# Learned estimates of DFT results for real and hypothetical materials (not simulated directly)

BaAl4O7 (Pmn21), interstitial O by ML-r2SCAN with HSE06 band edges (remark: further charges may be stable) => acceptor ionization energy (0/-1) 2.65 eV
KPO3 (P21/c), N on O's site by ML-HSE06 (remark: further charges may be stable) => acceptor ionization energy (0/-1) 2.59 eV